a-Al2O3 with a crystalline Zr3NbC4 metal gate by ML-r2SCAN (remark: a learned potential made the glass) => unrelaxed work of separation 1.4 J/m²
a-HfO2 with a Cd3Ag metal gate by ML-r2SCAN (remark: a learned potential made the glass) => unrelaxed work of separation 0.6 J/m²
crystalline V3Al on amorphous Al2O3 with 4.5 O/nm² between them by ML-r2SCAN (remark: a learned potential made the glass) => unrelaxed work of separation 2.0 J/m²
crystalline Nb3WC4 on amorphous ZrO2 by ML-r2SCAN (remark: a learned potential made the glass) => unrelaxed work of separation 1.7 J/m²